Machine-learning estimates, not calculations

1. crystalline InGaZnO4, with Ga and Zn ordered in rows, nearest-neighbor pair of an extra, interstitial fluorine atom and substitutional arsenic on the indium sublattice: ML-predicted HSE06 (remark: shallow levels aren't counted) ε(+1/-1) referenced to the valence band edge 2.77 eV
2. α-quartz SiO2, S_O substitution beside copper substituting for silicon: ML-predicted HSE06 (remark: shallow levels aren't counted) -2/-3 level relative to the VBM 5.58 eV
3. monoclinic ZrO2, Fe_i defect as a nearest neighbour of N occupying one O site: ML-predicted HSE06 (remark: shallow levels aren't counted) thermodynamic charge transition level (+1/0) from the valence band 2.95 eV
4. beta-SiC, B on C's site next to Be on C's site: ML-estimated HSE06 (remark: shallow levels aren't counted) location of ε(0/-1) above the valence band edge 1.06 eV